We used a machine-learned model to estimate what the named method would give for every value below; these are not calculations or measurements. Some random noise has been added.

System: a single P atom replacing Si at an interface site in the Li/Si(111) stack (remark: an idealized interface); functional: surrogate r2SCAN; best-site segregation energy: -1.4 eV.
When an interface between amorphous CaO and Si(100) containing an extra F atom between lattice sites (remark: an idealized interface; a learned potential made the glass) is treated with surrogate r2SCAN, the dopant segregation energy (best interface site relative to the semiconductor interior, negative if the interface is preferred) is -1.5 eV.
The surrogate r2SCAN prediction for the segregation energy (dopant energy at the best interface site minus that inside the semiconductor) of Ta at an interstitial site at the junction of K and Si(100) (remark: an idealized interface) is about -1.1 eV.
The value we adopt for the surrogate r2SCAN segregation energy per atom (most stable interface position minus a position inside the semiconductor) of interstitial Ag at the interface of Si(100) with an overlayer of amorphous Zn0.7Zr0.3O1.3 (remark: an idealized interface; a learned potential made the glass) is -1.28 eV.
